Machine-learning estimates, not calculations

When MAX-phase Ti$_2$GaN (10$\bar{1}$1) deposited on tetragonal Ti$_4$O$_5$ (001) is calculated with ML-predicted r²SCAN+rVV10, the work of separation is 2.21 J/m².

We ran ML-predicted r²SCAN+rVV10 on orthorhombic TiSi (210) deposited on orthorhombic BaPd (010) and found that its work of separation is 1.33 J/m².

When Cr(110) on ZrC(110) (rock salt structure) is calculated with ML-predicted r²SCAN+rVV10 (remark: this method has passed no lab check, and failed one on pairs that react), the work of separation is 4.49 J/m².

We ran ML-predicted r²SCAN+rVV10 on HfSiO$_4$ (100) (zircon type) covered by Pb (111) (remark: this method failed a lab check: a work of adhesion's change between two substrates) and found that its work of separation is 0.39 J/m².